Machine-learning estimates, not calculations

Calculations on the Li<sub>i</sub>-H<sub>i</sub> complex in BN (space group F-43m, cubic) with estimated HSE06 (remark: shallow levels aren't counted) yield a (0/+2) level relative to the valence band maximum of 2.9 eV. Calculations on Al on Si's site next to Pd on Si's site in diamond cubic Si (space group Fd-3m) with ML-HSE06 (remark: shallow levels aren't counted) yield a (0/+1) level relative to the valence band maximum of 0.38 eV.